Estimates for ideal, clean interfaces

formula	theory	interface separation energy [J m-2]
Ba2BiSbO6(01-12) on KF(100)	ML-predicted r2SCAN+rVV10	0.49